A fitted model's guesses

With ML-r2SCAN+rVV10 with HSE06 band edges, we obtain for F-43m CdS(110) on P-1 In4Sn3O12(001) a valence offset (film less substrate) of 1.53 eV.

With ML-r2SCAN+rVV10, we obtain for amorphous La88Al7Y5 oxide (remark: a learned potential made the glass) a formation energy of -3.65 eV/atom.

Calculations on a-Al3Se87S10 with ML-r2SCAN+rVV10 (remark: a learned potential made the glass) yield a Young's modulus of 11.7 GPa.

Calculations on the interface of potassium tantalate with La0.5Bi0.5In0.5Lu0.5O3 (substrate: BaHf0.25Ti0.75O3(001)) with an ML model of a dielectric-dependent hybrid + SOC (remark: this method failed a lab check) yield a hole barrier from the first layer into the second of -0.92 eV.

Calculations on amorphous S72Zr28 oxide with ML-r2SCAN+rVV10 (remark: a learned potential made the glass) yield a density of 3.43 g/cm³.

Calculations on the (01-18) surface plane of CoAl2Cr3S8 in R3m with ML-DFT (r2SCAN) yield a surface energy of 0.79 J/m².

Calculations on hexagonal scandium diboride (0001) with an antifluorite diiridium phosphide (110) overlayer with ML-r2SCAN+rVV10 (remark: this method failed a lab check) yield a work of separation of 4.98 J/m².

With ML-r2SCAN+rVV10, we obtain for a-(TiO2)0.925(Bi2O3)0.075 (remark: a learned potential made the glass) a density of 4.82 g/cm³.

Calculations on oxygen-site sulfur in P2Te2O9 in Cc with ML-r2SCAN with HSE06 band edges (remark: further charges may be stable) yield a transition level above valence band (0/-1) of 4.08 eV.

Calculations on the (10-11) surface of RbBiSe2 in R-3m with ML-r2SCAN+rVV10 yield an ionization potential of 4.31 eV.

Calculations on the (110) surface plane of CaSb2O4 in P42/mbc with ML-DFT (r2SCAN) yield an ionization potential of 5.91 eV.

With ML-DFT (r2SCAN), we obtain for Ta2CoIrSi2 in Pm a formation energy of -0.71 eV per atom.